compound & functional & remark & formation energy E$_{f}$ [eV/atom] \\
\hline
amorphous 55GeO$_{2}$–26ZrO$_{2}$–19TeO$_{2}$ (mol%) & ML-r2SCAN+rVV10 & a learned potential made the glass & -2.10 \\
amorphous Fe$_{65}$P$_{23}$B$_{12}$ alloy & ML-r²SCAN & a learned potential made the glass & -0.11 \\
amorphous Si66B25N5Bi4 oxynitride with 16% N & ML-r2SCAN+rVV10 & a learned potential made the glass & -2.44 \\
amorphous La87Hf9Zr4 oxide & ML-r2SCAN+rVV10 & a learned potential made the glass & -3.69 \\
amorphous 83ZrO$_{2}$–17Y$_{2}$O$_{3}$ (mol%) & ML-r2SCAN+rVV10 & a learned potential made the glass & -3.73 \\
a-Ti$_{93}$O$_{7}$ (ρ = 2.230 g/cm³) & ML-r2SCAN+rVV10 & a learned potential made the glass & -0.22 \\
a-Sb$_{24}$Ge$_{35}$As$_{41}$ & ML-r2SCAN+rVV10 & a learned potential made the glass & 0.11 \\
amorphous Al47Si34P19 oxide & ML-r2SCAN+rVV10 & a learned potential made the glass & -2.93 \\
amorphous In46Ga22Zn19Sn13 oxide & ML-r2SCAN+rVV10 & a learned potential made the glass & -1.79 \\
amorphous Co64B26Ni10 & ML-r²SCAN & a learned potential made the glass & 0.00 \\
amorphous Nb$_{85}$B$_{10}$W$_{5}$ alloy & ML-r²SCAN & a learned potential made the glass & 0.08 \\
amorphous 94.2GeO$_{2}$–5.8Al$_{2}$O$_{3}$ (mol%) & ML-r2SCAN+rVV10 & a learned potential made the glass & -1.84 \\